Estimates, from a fitted model

# ML-estimated volume per atom V₀ [Å³]
Cu2Pb is 16.64
ScKBaSe3 is 28.9
Y2AlCo2 is 18.90
Fe2GeO4CN2 is 13.55
Re3Cu4CdSr8O24 is 12.60
Y5Ge2Pt2 is 23.2
CsHgPSe2Te is 33.2
Mn3ErB is 13.64
Cu2In2Ce is 20.9
NaTe is 32.0
Na2ZrTe2.85Se0.15 is 29.4
Ni4Sr3Si4 is 19.88
SiH3CCl3 (space group #62) is 18.56
EuBaH7O6 is 10.38
AuLaI4 is 38.7
Al2K8O7 is 18.23
MoNiScH3O7 is 10.82
Te2SeCl12 is 29.1
Rb2NaBiW3O12 is 15.70
H12PdGa6O3Cl2 is 13.79
Tm3Ge4Rh4 is 17.43
NaDyH2As2CO7 is 12.68
ScF5 is 14.24
Fe3ScB2 is 10.59